Predictions of a model fitted to DFT for real and hypothetical materials.

Calculations on N in Ta at 500 K with ML-DFT-r2SCAN yield a ΔG_seg (bulk → GB) of -1.33 eV.
Calculations on KTaO3/Y0.5Bi0.5Al0.25Lu0.75O3 on BaSnO3(001) with an ML model of a dielectric-dependent hybrid + spin-orbit coupling (remark: this method failed a lab check) yield a valence-band edge of KTaO3 above that of Y0.5Bi0.5Al0.25Lu0.75O3 of -0.81 eV.
With ML-DFT-r2SCAN, we obtain for the ZrO2/crystalline W3Sc interface (remark: a learned potential made the glass) an unrelaxed work of separation of 4.13 J m-2.
Calculations on monolayer α-In2Se3 (octahedral In down) on TiC(100) with ML-r²SCAN+rVV10 with HSE06 band edges (remark: this method failed a lab check) yield an electron injection barrier of -0.37 eV.